The numbers that follow are not calculations or measurements: all are machine-learned estimates of what the specified method would give. Some random noise has been added.

The ML-estimated r²SCAN prediction for the relaxed adhesion energy (work per area to split the interface, minimized over which surface keeps the impurity) of the W(110)-on-Ta-terminated TaN(0001) (tungsten carbide structure) interface carrying 6.2 atoms/nm² of fluorine (remark: not checked against measurements) is 2.04 J/m².
The ML-estimated HSE06 result for the association energy (positive if bound) for neutral defects of P on N's site next to interstitial Cu in BN (F-43m) is 1.55 eV.
Note on Co(0001)/Ta2O5(100) (B-type pentoxide type) with chlorine at 10.0 atoms per nm² between film and substrate (remark: not checked against measurements): interfacial work of separation with ML-estimated r²SCAN is 0.1 J/m².
Estimated E_bind (neutral defects, positive = bound) for a vacancy of N next to interstitial Na in BN (F-43m) (ML-estimated HSE06): about 7.5 eV.
